Predictions of a model fitted to DFT for known or invented materials (not calculations).

* TmSc$_5$N$_6$ (space group C2/m), pair of Sc_Tm and Tm_Sc antisite defects, charge: 0: ML-r²SCAN energy to exchange two nearby atoms 0.00 eV